Formula	Theory	Valence offset (film less substrate) [eV]
GST124(0001)/calcium molybdate (001) heterostructure	ML-r2SCAN+rVV10 with HSE06 band edges	3.7
cesium lead chloride (100)/aluminum antimonide (110) heterostructure	ML-r2SCAN+rVV10 with HSE06 band edges	-1.1
aluminum phosphide (110)/scandium nitride (100) heterostructure	ML-r2SCAN+rVV10 with HSE06 band edges	0.0
calcium hydride chloride (001)/antimony triiodide (0001) heterostructure	ML-r2SCAN+rVV10 with HSE06 band edges	-1.0
P-3m1 CaMg2N2(10-11) on I-42d CuBS2(101)	ML-r2SCAN+rVV10 with HSE06 band edges	0.2
C2/m MnPS3(001) on Fddd BaAu2P4(001)	ML-r2SCAN+rVV10 with HSE06 band edges	-1.7
potassium lanthanum sulfide (10-14)/iron diselenide (101) heterostructure	ML-r2SCAN+rVV10 with HSE06 band edges	-0.9
AlInN<sub>2</sub>(100) [wurtzite (11-20)]/bismuth ferrite (11-20) heterostructure	ML-r2SCAN+rVV10 with HSE06 band edges	0.4
P-4m2 HgCdTe2(100) [zincblende (110)] on 4H SiC(10-10), fit 3	ML-r2SCAN+rVV10 with HSE06 band edges	0.9
hexagonal molybdenum disulfide (0001)/InGaP<sub>2</sub>(112) [zincblende (110)] heterostructure	ML-r2SCAN+rVV10 with HSE06 band edges	-0.2
calcium scandate (100)/yttrium borate (100) heterostructure	ML-r2SCAN+rVV10 with HSE06 band edges	0.7
indium fluoride (10-11)/gallium(II) sulfide (0001) heterostructure	ML-r2SCAN+rVV10 with HSE06 band edges	-4.5
P4/nmm BiOCl(001) on Fm-3m MgO(100)	ML-r2SCAN+rVV10 with HSE06 band edges	-2.0
indium niobate (110)/4H silicon carbide (10-10) heterostructure	ML-r2SCAN+rVV10 with HSE06 band edges	-2.5
magnesium pyrovanadate (001)/zirconia(100) [P4<sub>2</sub>/mnm] heterostructure	ML-r2SCAN+rVV10 with HSE06 band edges	-0.5
tin diselenide (0001)/BaCd<sub>2</sub>As<sub>2</sub>(0001) [P-3m1] heterostructure	ML-r2SCAN+rVV10 with HSE06 band edges	-1.0